Calculated results with some random noise added

Formula; Symmetry; Case; Theory; Remark; Result
Si; -; migration of the nitrogen interstitial, -1 charge state; approximate r2SCAN; -; migration barrier (in all three dimensions) 0.72 eV
diamond-cubic C; -; carbon-vacancy-assisted migration of carbon-site aluminum, -2 charge state, unpaired electrons: 1; approximate HSE06; The r2SCAN search in the smaller supercell gave a path whose top lies 0.2 eV above this path's highest saddle in that same cell; migration barrier (in all three dimensions) 7.48 eV
zircon-type ZrSiO4; -; migration of the chlorine interstitial, -1 charge state; approximate HSE06; In r2SCAN a form with the displaced host atom further from the guest, or the host further rearranged, lies up to 0.5 eV below the lowest compact form; migration barrier (along [0 0 1]) 0.04 eV
Nb; Im-3m; W migration by the vacancy mechanism, bcc, on Nb's site, paired with a vacancy of Nb; approximate r2SCAN; -; migration barrier (in all three dimensions) 1.39 eV
YOF; R-3m; Sn migration by the vacancy mechanism, rhombohedral, on Y's site, paired with a vacancy of Y, charge -2; approximate HSE06; -; migration barrier (within the (0 0 1) plane) 3.15 eV
BN; P63/mmc; C migration by the interstitial mechanism, hexagonal, charge 0, unpaired electrons: 2; approximate r2SCAN; -; migration barrier (within the (0 0 1) plane) 1.17 eV
MgO; Fm-3m; Ga migration by the interstitial mechanism, rock-salt, charge +1; approximate r2SCAN; -; migration barrier (in all three dimensions) 1.15 eV
bixbyite Sc2O3; -; migration of the hydrogen interstitial, -1 charge state; approximate r2SCAN; -; migration barrier (in all three dimensions) 1.53 eV
rutile SnO2; -; migration of the platinum interstitial, +2 charge state; approximate HSE06; -; migration barrier (along [0 0 1]) 0.68 eV
Si2N2O; Cmc21; In migration by the interstitial mechanism, orthorhombic, charge +1; approximate r2SCAN; -; migration barrier (along [0 0 1]) 0.86 eV
rocksalt TiC; -; titanium-vacancy-assisted migration of titanium-site tungsten; approximate r2SCAN; The C atoms round a vacancy of Ti can bond to each other in many ways, of which a search meets only some; migration barrier (in all three dimensions) 7 eV
θ-Al2O3; -; migration of the helium interstitial, neutral; approximate r2SCAN; -; migration barrier (along [0 1 0]) 0.96 eV
garnet Al5Y3O12; -; migration of the arsenic interstitial, -1 charge state; approximate r2SCAN; "In r2SCAN a form with the displaced host atom further from the guest, or the host further rearranged, lies up to 0.4 eV below the lowest compact form; The lowest form's or the saddle's largest moves, in the smaller cell and then in HSE06, add up to over 0.8 Å, so HSE06's value is less sure"; migration barrier (in all three dimensions) 0.49 eV
ordered crystalline ZnGaInO4; -; migration of the lanthanum interstitial, +3 charge state; approximate HSE06; In r2SCAN another form that isn't compact lies up to 0.5 eV below the one that the barrier counts from; migration barrier (along [0 1 0]) 2.03 eV
CdTe; -; migration of the bromine interstitial, -1 charge state; approximate HSE06; -; migration barrier (in all three dimensions) 0.34 eV
rutile GeO2; -; migration of the ruthenium interstitial, +2 charge state; approximate r2SCAN; -; migration barrier (along [1 0 0]) 2.67 eV